Estimates, from a fitted model

For each compound: ML-estimated smallest direct gap [eV]; ML-estimated thermal conductivity κ [W/m·K]; ML-estimated polycrystalline Young's modulus [gigapascals]
Ge1 Sb1 Te3 | 0.50 0.69 39.0
Ge3 Mn1 Mo3 S19 Sr3 | 2.01 1.38 45.6
Cs2Zn3Te4 | 2.38 0.76 31.5
Al2 S4 Te1 | 2.84 1.55 44.0
Ag1 La1 S6 Te2 | 2.15 0.80 39.2
TbNd3N4 (terbium neodymium nitride) | 1.12 3.41 215
AgIn0.93Sn0.07O2 | 2.90 4.04 91
Ge1 Sb6 Se10 | 0.85 0.73 45.1
Cd3 Cl2 Te2 | 3.00 0.64 31.8
As4 Cr3 K3 Se12 | 1.29 0.96 30.8
Br1 Sc1 Te1 | 1.91 2.66 40.7
CaBa2P2 | 1.81 1.33 49.4
Ge0.87Sn0.13S | 1.54 0.97 46.9
Sc6SeO11.92S0.08 | 5.09 4.19 203
B1 Ga2 N3 | 4.82 20.6 336
Gd3O4F | 5.95 3.10 167
SiAg6Cr0.1S0.9O8 | 1.31 1.22 57
S5 Se1 Zn6 | 3.39 7.0 86
F2 O3 Pb2 Zr1 | 4.34 1.37 79
BiS0.73Se0.27I | 1.49 0.62 30.8
ScCoSe2 (scandium cobalt selenide) (P3m1) | 0.77 3.16 89
RbCoO2 (rubidium cobalt oxide) | 2.00 5.2 72
Al0.52Ga0.48AgSe2 (aluminum gallium silver selenide) (I-42d) | 1.96 0.66 48.6
Ag4SnSe4 (silver tin selenide) | 0.99 0.233 28.4
Ge1 Na1 Sb1 | 0.80 2.10 41.9
NbO3 (niobium oxide) | 3.42 4.03 151
Al1 Cl5 O2 S2 Se1 | 4.02 1.09 14.0
Al0.87B0.15In1.96Ga1.02P4 (F-43m) | 2.22 6.9 106
HfNF (R-3m) | 4.06 6.6 233
Al3CoO7 (aluminum cobalt oxide) (Pm) | 2.81 7.4 287
Cl2 Cu3 Se2 | 1.31 1.56 35.9
Sr0.4Cd0.6F2 (strontium cadmium fluoride) | 8.76 1.95 75